At the ML-r2SCAN level, a neutral Fe vacancy in FeNiPt2 (P4/mmm) (Fe-rich) shows a defect formation energy of 1.53 eV.